ML-r2SCAN+rVV10 gives amorphous In2O3–SrO–SnO2–Ga2O3 (19.5 mol% In2O3, 37.7 mol% SrO, 32.5 mol% SnO2, 10.4 mol% Ga2O3) (remark: a learned potential made the glass) a formation energy relative to the pure elements of -2.15 eV/atom. ML-r2SCAN+rVV10 with HSE06 band edges gives 1L MoSSe (Se side down) contacted by Sb(0001) (remark: this method failed a lab check) an electron barrier height of 0.51 eV. ML-r²SCAN predicts that the CaMg2Cu (001) surface (Pnma) has a work function of 3.16 eV. ML-r²SCAN gives Sr2ZnSeO6 (R-3) a total (electronic + ionic) dielectric constant of 18.2. ML-HSE06 predicts that Ca2SmTaO6 (P2_1) has an electronic contribution to the dielectric constant of 3.81. ML-r2SCAN+rVV10 gives Sn2GeBr6 (P-31m) a m_h of 0.97 m0. ML-r2SCAN+rVV10 with HSE06 band edges gives Fd-3m ZnAl2O4(110) with an I4_1/amd Sn(100) overlayer (remark: this method failed a lab check) an electron barrier height of 2.34 eV. ML-r²SCAN gives Y10Si17 (Imm2) a ΔH_f of -0.68 eV/atom. ML-r²SCAN gives MnBaF6 (R-3) a bulk modulus B of 42.4 GPa. ML-r²SCAN gives the AlSbO4 (011) surface (P2_12_12) an ionization energy of 7.73 eV. ML-r2SCAN with HSE06 band edges gives an Al-for-Zn substitution in KZn2(BO3)Cl2 (R32) (remark: further charges may be stable) a trap level E_t − E_v (+/0) of 5.03 eV. ML-r²SCAN gives ordered CuSe0.5S0.5 (I-42d) a predicted electronic band gap of 0.00 eV.